Surrogate-model predictions

Within ML-estimated r²SCAN+rVV10, hexagonal WC (10-10)/orthorhombic PbBi2S4 (001) (remark: this method failed a lab check: work of separation) is found to have a work of separation of 1.4 J/m².
Within ML-estimated r²SCAN+rVV10, orthorhombic ZrSi (010)/rock-salt ErAs (100) is found to have a work of separation of 1.4 J/m².
Within ML-estimated r²SCAN+rVV10, Chevrel-phase Mo3Te4 (10-11)/cubic HfO2 (110) (remark: this method failed a lab check: work of separation) is found to have a work of separation of 0.7 J/m².
trigonal BaMg2P2 (10-11)/hexagonal SrAgP (10-10) was studied in ML-estimated r²SCAN+rVV10, where its work of separation equals 0.8 J/m².
Within ML-estimated r²SCAN+rVV10, fcc Ni (111)/tetragonal Mo5Si3 (110) is found to have a work of separation of 4.3 J/m².
Fm-3m TbTe(100) on Fm-3m HfN(100) was studied in ML-estimated r²SCAN+rVV10, where its work of separation equals 1.2 J/m².
the Fe (110)/IrSi (011) (MnP type) interface was studied in ML-estimated r²SCAN+rVV10 (remark: this method has passed no lab check, and failed one on pairs that react), where its work of separation equals 3.6 J/m².
the Li (110)/CoSi2 (111) (fluorite type) interface was studied in ML-estimated r²SCAN+rVV10 (remark: this method has passed no lab check, and failed one on pairs that react), where its work of separation equals 2.5 J/m².
the Pb (001)/YVO4 (110) (zircon type) interface was studied in ML-estimated r²SCAN+rVV10 (remark: this method failed a lab check: a work of adhesion's change between two substrates), where its work of separation equals 0.4 J/m².
Tl(0001) on AlN(10−10) (wurtzite structure) was studied in ML-estimated r²SCAN+rVV10 (remark: this method failed its lab check), where its work of separation equals 0.9 J/m².
Within ML-estimated r²SCAN+rVV10, cubic LuMg (111)/fcc Ag (111) is found to have a work of separation of 2.3 J/m².
Within ML-estimated r²SCAN+rVV10, Fm-3m PtIn2(111) on P-3m1 MgBe2N2(0001) (remark: this method failed a lab check: work of separation) is found to have a work of separation of 0.5 J/m².
P4/nmm CaHCl(001) on P63mc GaN(10-10) was studied in ML-estimated r²SCAN+rVV10, where its work of separation equals 0.3 J/m².
cubic Ir (110)/tetragonal TiAl3 (001) was studied in ML-estimated r²SCAN+rVV10, where its work of separation equals 5.7 J/m².
Within ML-estimated r²SCAN+rVV10, hexagonal TaS2 (0001)/A15 Nb3Au (100) is found to have a work of separation of 2.4 J/m².
Within ML-estimated r²SCAN+rVV10, β-W (100)/rhombohedral GeSb2Te4 (0001) (remark: this method failed a lab check: work of separation) is found to have a work of separation of 2.5 J/m².
Pt3Sn(111) on CoSi2(111) (fluorite structure) was studied in ML-estimated r²SCAN+rVV10 (remark: this method has passed no lab check, and failed one on pairs that react), where its work of separation equals 3.2 J/m².
Within ML-estimated r²SCAN+rVV10, orthorhombic BaNb2O6 (010)/tetragonal CuAlS2 (110) is found to have a work of separation of 1.1 J/m².
Within ML-estimated r²SCAN+rVV10, P63/mmc Ti3SiC2(0001) on P42/mnm RuO2(101) is found to have a work of separation of 5.6 J/m².
tetragonal WSi2 (001)/orthorhombic Ti9Se2 (100) was studied in ML-estimated r²SCAN+rVV10, where its work of separation equals 4.4 J/m².
Pm-3m BaNbO3(100) on Pm-3m SrTl(111) was studied in ML-estimated r²SCAN+rVV10, where its work of separation equals 1.6 J/m².
cubic ScAl3 (110)/fcc Al (100) was studied in ML-estimated r²SCAN+rVV10, where its work of separation equals 2.3 J/m².
trigonal IrGe4 (10-11)/rhombohedral HgIn (10-14) was studied in ML-estimated r²SCAN+rVV10, where its work of separation equals 1.3 J/m².
rhombohedral LiPb (11-20)/cubic TiC (100) was studied in ML-estimated r²SCAN+rVV10, where its work of separation equals 1.3 J/m².